# Predictions of a model fitted to DFT for known or invented materials (not calculations)

Q: What does ML-r2SCAN+rVV10 with HSE06 band edges give for P-421c Pd4Se(110) on R3m MoS2(0001) (remark: this method failed a lab check)?
A: The electron barrier is 0.64 eV.

Q: What does ML-r2SCAN+rVV10 with HSE06 band edges give for tetragonal chromium dioxide (100) deposited on cubic beryllium sulfide (110) (remark: this method failed a lab check)?
A: The electron barrier is 3.16 eV.

Q: What does ML-r2SCAN+rVV10 with HSE06 band edges give for CaCu5-type YCo5(10-10) deposited on α-GaGeTe(0001) (remark: this method failed a lab check)?
A: The electron barrier is 0.62 eV.

Q: What does ML-r2SCAN+rVV10 with HSE06 band edges give for delafossite PtCoO2(01-12) deposited on cubic sodium bromide (100) (remark: this method failed a lab check)?
A: The electron barrier is 2.67 eV.

Q: What does ML-r2SCAN+rVV10 with HSE06 band edges give for hexagonal titanium(10-10) deposited on orthorhombic antimony trisulfide (100) (remark: this method failed a lab check)?
A: The electron barrier is 0.63 eV.

Task: estimate the ML-r2SCAN+rVV10 with HSE06 band edges result for tetragonal Hf2Ge(211) deposited on rhombohedral bismuth telluride (0001) (remark: this method failed a lab check).
Answer: electron barrier -0.61 eV

Q: What does ML-r2SCAN+rVV10 with HSE06 band edges give for δ-NbN(100) deposited on β-ZrMo2O8(20-1) (remark: this method failed a lab check)?
A: The electron barrier is 0.44 eV.

Q: What does ML-r2SCAN+rVV10 with HSE06 band edges give for tetragonal TaMoN(001) deposited on cubic hafnium oxide (111) (remark: this method failed a lab check)?
A: The electron barrier is 1.03 eV.

Q: What does ML-r2SCAN+rVV10 with HSE06 band edges give for trigonal zirconium ditelluride (0001) deposited on cubic lanthanum nitride (100) (remark: this method failed a lab check)?
A: The electron barrier is 0.24 eV.

Task: estimate the ML-r2SCAN+rVV10 with HSE06 band edges result for P-6m2 WC(10-10) on I41/amd TiO2(112) (remark: this method failed a lab check).
Answer: electron barrier 0.55 eV

Task: estimate the ML-r2SCAN+rVV10 with HSE06 band edges result for trigonal platinum diselenide (0001) deposited on monoclinic Ba2ZnO3(001) (remark: this method failed a lab check).
Answer: electron barrier 2.99 eV

Task: estimate the ML-r2SCAN+rVV10 with HSE06 band edges result for P63/mmc AuSn(0001) on C2/c SrGa4O7(110) (remark: this method failed a lab check).
Answer: electron barrier 1.00 eV

Q: What does ML-r2SCAN+rVV10 with HSE06 band edges give for cubic Co2MnGa(110) deposited on tetragonal tin dioxide (110) (remark: this method failed a lab check)?
A: The electron barrier is -0.21 eV.

Task: estimate the ML-r2SCAN+rVV10 with HSE06 band edges result for Fm-3m Cu(111) on P-3m1 CaMg2N2(0001) (remark: this method failed a lab check).
Answer: electron barrier 2.48 eV

Task: estimate the ML-r2SCAN+rVV10 with HSE06 band edges result for rhombohedral PtTe(0001) deposited on tetragonal germanium dioxide (100) (remark: this method failed a lab check).
Answer: electron barrier -0.12 eV

Q: What does ML-r2SCAN+rVV10 with HSE06 band edges give for P42/n Hf3Ge(100) on Fm-3m HfO2(110) (remark: this method failed a lab check)?
A: The electron barrier is 0.99 eV.

Task: estimate the ML-r2SCAN+rVV10 with HSE06 band edges result for Fm-3m TiN(100) on Fm-3m LiCl(100), fit 2 (remark: this method failed a lab check).
Answer: electron barrier 2.88 eV

Task: estimate the ML-r2SCAN+rVV10 with HSE06 band edges result for Fm-3m NiSi2(110) on Pnma MoO3(100) (remark: this method failed a lab check).
Answer: electron barrier 0.22 eV

Q: What does ML-r2SCAN+rVV10 with HSE06 band edges give for trigonal Sb2Te(0001) deposited on cubic rubidium selenide (110) (remark: this method failed a lab check)?
A: The electron barrier is 1.43 eV.

Task: estimate the ML-r2SCAN+rVV10 with HSE06 band edges result for Fm-3m TaC(100) on P63/mmc MoS2(0001) (remark: this method failed a lab check).
Answer: electron barrier 0.30 eV

Task: estimate the ML-r2SCAN+rVV10 with HSE06 band edges result for Pm-3m YPd3(100) on R-3c TeO3(12-32) (remark: this method failed a lab check).
Answer: electron barrier -0.34 eV

Task: estimate the ML-r2SCAN+rVV10 with HSE06 band edges result for cubic cobalt monosilicide (100) deposited on tetragonal cadmium tin phosphide (110) (remark: this method failed a lab check).
Answer: electron barrier 0.37 eV

Q: What does ML-r2SCAN+rVV10 with HSE06 band edges give for P4/mmm MnAl(101) on Fm-3m PbS(110) (remark: this method failed a lab check)?
A: The electron barrier is -0.34 eV.

Q: What does ML-r2SCAN+rVV10 with HSE06 band edges give for hexagonal BaAg5(0001) deposited on rhombohedral KLaTe2(0001) (remark: this method failed a lab check)?
A: The electron barrier is 1.13 eV.

Q: What does ML-r2SCAN+rVV10 with HSE06 band edges give for rhombohedral PdCoO2(0001) deposited on cubic indium oxide (100), lattice match 2 (remark: this method failed a lab check)?
A: The electron barrier is -0.05 eV.

Task: estimate the ML-r2SCAN+rVV10 with HSE06 band edges result for tetragonal cobalt distannide (110) deposited on tetragonal barium orthostannate (001) (remark: this method failed a lab check).
Answer: electron barrier 1.21 eV

Q: What does ML-r2SCAN+rVV10 with HSE06 band edges give for rock-salt neodymium monotelluride (100) deposited on zinc-blende aluminum antimonide (110) (remark: this method failed a lab check; 4f levels left out)?
A: The electron barrier is 0.95 eV.

Q: What does ML-r2SCAN+rVV10 with HSE06 band edges give for hexagonal AuSn(10-10) deposited on orthorhombic molybdenum trioxide (100) (remark: this method failed a lab check)?
A: The electron barrier is 0.27 eV.

Task: estimate the ML-r2SCAN+rVV10 with HSE06 band edges result for hexagonal LaZn5(0001) deposited on orthorhombic magnesium germanium nitride (010) (remark: this method failed a lab check).
Answer: electron barrier 1.75 eV

Q: What does ML-r2SCAN+rVV10 with HSE06 band edges give for Pm-3n Nb3Ge(111) on R-3m BaTiF6(11-20) (remark: this method failed a lab check)?
A: The electron barrier is 0.45 eV.

Q: What does ML-r2SCAN+rVV10 with HSE06 band edges give for monoclinic hafnium tritelluride (001) deposited on orthorhombic platinum dioxide (100) (remark: this method failed a lab check)?
A: The electron barrier is 0.85 eV.

Q: What does ML-r2SCAN+rVV10 with HSE06 band edges give for P63/mmc Re(10-10) on Fd-3m La2Zr2O7(110) (remark: this method failed a lab check)?
A: The electron barrier is 1.82 eV.